Estimates, from a fitted model

Columns: ML-estimated fusion temperature [K]; ML-estimated Young's modulus [GPa]; ML-estimated heat of formation [eV per atom]; ML-estimated compression modulus [gigapascals]
Au3 Cl26 Nb1 Se3, 363 13 -0.54 10
YbIn2, 1262 73 -0.50 52
P4/mbm Cr26Co8Sn9, 1426 160 -0.02 140
BiSBr0.54Cl0.46, 791 35 -0.65 29
Ho4O12Zr3, 2652 230 -3.9 170
Ge3 Sc5, 2257 160 -1.0 90
F3 O7, 162 14 -0.06 5.9
As2 Ge1 Se6 Tl2, 643 28 -0.27 23
La1 Sn1 Zr1 (P-62m, hexagonal), 1935 90 -0.69 64
Gd1 Ni1 Pd1, 1474 120 -0.63 110
MgZn4, 788 100 -0.08 65
Mg1 O12 Rb2 Si5, 1436 100 -3.0 66
Al2 La1 O8 Si2, 1953 130 -3.5 110
Cs1 F5 H4, 289 13 -2.0 11
HoS0.99O0.01, 2554 130 -2.3 100
Ge1 Ni1 Zr1, 1888 220 -0.8 160
Pmn21 AlZn2PCl4, 740 31 -1.3 23
RbAlH4, 504 15 -0.29 10
Mn1 Mo2 S4, 1564 100 -0.9 90
Cs0.67Rb1.33, 329 2.1 -0.04 2.3
Ag1 Ca3 Cs3 I10, 839 16 -1.7 13
Y1.85Tm0.15O3, 2571 180 -3.9 150
Mn9 Ru8 Sm26, 994 59 -0.20 56
Rh7 Si3, 1795 240 -0.68 230